# Surrogate-model predictions for possibly hypothetical materials (not simulated directly)

ML-r2SCAN+rVV10 with HSE06 band edges run on MgPTe3 (R-3, #148), Cr_Mg (remark: further charges may be stable) finished: (0/1+) thermodynamic transition level above the valence band edge = 0.42 eV
ML-HSE run on Ag2ZnSnS4 (I-4, #82), Sr_Ag (remark: further charges may be stable) finished: (0/1+) thermodynamic transition level above the valence band edge = 1.61 eV
ML-r2SCAN with HSE06 band edges run on C8H10O3 (Cmm2, #35), v_H (remark: further charges may be stable) finished: (0/1+) thermodynamic transition level above the valence band edge = 0.99 eV
ML-HSE run on Mg6Be2Te4SeO3 (Pma2), Se vacancy (remark: further charges may be stable) finished: (0/1+) thermodynamic transition level above the valence band edge = 1.60 eV
ML-r2SCAN with HSE06 band edges run on Mg3MoN4 (Pmn2_1, #31), Eu_Mg (remark: further charges may be stable) finished: (0/1+) thermodynamic transition level above the valence band edge = 2.09 eV
ML-r2SCAN with HSE06 band edges run on Ruddlesden–Popper Ba3Zr2O7, Ta_Zr (remark: further charges may be stable) finished: (0/1+) thermodynamic transition level above the valence band edge = 4.40 eV
ML-HSE run on Ba21Na2CuGe3N19 (P1, #1), Ge_N (remark: further charges may be stable) finished: (0/1+) thermodynamic transition level above the valence band edge = 0.69 eV
ML-r2SCAN+rVV10 with HSE06 band edges run on GeS (Pnma, #62), Al_Ge (remark: further charges may be stable) finished: (0/1+) thermodynamic transition level above the valence band edge = 0.74 eV
ML-r2SCAN with HSE06 band edges run on GaVO4 (C2/m, #12), Va_O (remark: further charges may be stable) finished: (0/1+) thermodynamic transition level above the valence band edge = 3.39 eV
ML-HSE run on Ag2InFeO4 (P-3m1, #164), v_O (remark: further charges may be stable) finished: (0/1+) thermodynamic transition level above the valence band edge = 1.10 eV
ML-DD-RSH-CAM run on NaErSe2 (R-3m), Zr on Er's site (remark: further charges may be stable; 4f levels left out) finished: (0/1+) thermodynamic transition level above the valence band edge = 2.38 eV
ML-HSE run on Li3Sm3Zn2Po2Bi4 (P-1, #2), Sm_Li (remark: further charges may be stable; 4f levels left out) finished: (0/1+) thermodynamic transition level above the valence band edge = 0.45 eV
ML-r2SCAN+rVV10 with HSE06 band edges run on In3SbAsP (Cm), In on P's site (remark: further charges may be stable) finished: (0/1+) thermodynamic transition level above the valence band edge = 0.17 eV
ML-r2SCAN with HSE06 band edges run on Al2CS (P-4m2, #115), Nb_Al (remark: further charges may be stable) finished: (0/1+) thermodynamic transition level above the valence band edge = 1.10 eV
ML-r2SCAN with HSE06 band edges run on ordered In0.25Sc0.75N (P3m1, #156), H_i (remark: further charges may be stable) finished: (0/1+) thermodynamic transition level above the valence band edge = 1.59 eV
ML-HSE run on CuGa2AsSe2 (I-4m2, #119), Ge_Ga (remark: further charges may be stable) finished: (0/1+) thermodynamic transition level above the valence band edge = 0.88 eV
ML-HSE run on Mg3Ni2Sb4P6 (P21), P vacancy (remark: further charges may be stable) finished: (0/1+) thermodynamic transition level above the valence band edge = 0.44 eV
ML-DD-RSH-CAM run on Cu2HgSiTe3S (Cm, #8), O_Hg (remark: further charges may be stable) finished: (0/1+) thermodynamic transition level above the valence band edge = 0.14 eV
ML-HSE run on BeCrH7C6S2N5 (P2_12_12_1, #19), N_i (remark: further charges may be stable) finished: (0/1+) thermodynamic transition level above the valence band edge = 0.76 eV
ML-r2SCAN with HSE06 band edges run on Cu2CdGeSe2S2 (C2, #5), Pt_Cu (remark: further charges may be stable) finished: (0/1+) thermodynamic transition level above the valence band edge = 0.68 eV
ML-HSE run on ordered Hg0.25Cd0.75Se (Pmn2_1, #31), H_i (remark: further charges may be stable) finished: (0/1+) thermodynamic transition level above the valence band edge = 1.15 eV
ML-HSE run on Ba3ZnNb2O9 (P-3m1, #164), H_i (remark: further charges may be stable) finished: (0/1+) thermodynamic transition level above the valence band edge = 3.98 eV
ML-r2SCAN with HSE06 band edges run on Pr2(HPO3)3·H2O (P2_1/c, #14), W_O (remark: further charges may be stable; 4f levels left out) finished: (0/1+) thermodynamic transition level above the valence band edge = 3.81 eV
ML-DD-RSH-CAM run on C6H4BrHgNO2 (C2/c, #15), Nb_H (remark: further charges may be stable) finished: (0/1+) thermodynamic transition level above the valence band edge = 2.88 eV
ML-r2SCAN with HSE06 band edges run on Ba2ZrTiN4 (P-1), interstitial N (remark: further charges may be stable) finished: (0/1+) thermodynamic transition level above the valence band edge = 0.88 eV
ML-r2SCAN+rVV10 with HSE06 band edges run on CdInPSe (R3m), Sn on In's site (remark: further charges may be stable) finished: (0/1+) thermodynamic transition level above the valence band edge = 1.34 eV
ML-r2SCAN+rVV10 with HSE06 band edges run on AgIn3P2Se2 (P-4m2), interstitial H (remark: further charges may be stable) finished: (0/1+) thermodynamic transition level above the valence band edge = 0.92 eV
ML-DD-RSH-CAM run on As2Se3 (Cmc2_1, #36), v_Se (remark: further charges may be stable) finished: (0/1+) thermodynamic transition level above the valence band edge = 0.61 eV
ML-r2SCAN with HSE06 band edges run on LuYO2(O2) (Cm), N on O's site (remark: further charges may be stable) finished: (0/1+) thermodynamic transition level above the valence band edge = 2.09 eV
ML-HSE run on CuGa2AsTe2 (I-4m2, #119), Mg_Cu (remark: further charges may be stable) finished: (0/1+) thermodynamic transition level above the valence band edge = 0.93 eV
ML-r2SCAN+rVV10 with HSE06 band edges run on Zn3BeTe4 (I-42m, #121), Pm_Zn (remark: further charges may be stable; 4f levels left out) finished: (0/1+) thermodynamic transition level above the valence band edge = 1.91 eV
ML-HSE run on HgSe (P3_221, #154), Pm_Hg (remark: further charges may be stable; 4f levels left out) finished: (0/1+) thermodynamic transition level above the valence band edge = 1.43 eV